Br vacancy in Ba(OH)Br in Pnma was studied in ML-HSE06 (remark: further charges may be stable), where its transition level above valence band (+1/0) equals 4.71 eV.